Estimates for ideal, clean interfaces

Nb2GaC(0001) [P63/mmc]/LaVO4(010) [P21/c] interface by surrogate r2SCAN+rVV10 (remark: this method failed a lab check: work of separation) -> work of separation 2.07 J/m²
Ta2GaC(0001) [P63/mmc]/YMg(100) [Pm-3m] interface by surrogate r2SCAN+rVV10 -> work of separation 3.06 J/m²
I4/mcm TiSb2(101) on Fm-3m PrH2(110) by surrogate r2SCAN+rVV10 -> work of separation 1.49 J/m²
Rh(100) [Fm-3m]/SnF4(001) [I4/mmm] interface by surrogate r2SCAN+rVV10 (remark: this method failed a lab check: work of separation) -> work of separation 0.48 J/m²